Machine-learning estimates, not calculations

Formula; Space group; Case; Method; Remark; (+2/0) charge transition level above the VBM [eV]
polar orthorhombic HfO2; Pca21; pair made of an interstitial hydrogen atom and an interstitial vanadium atom; ML-predicted HSE06 hybrid DFT; shallow levels aren't counted; 3.7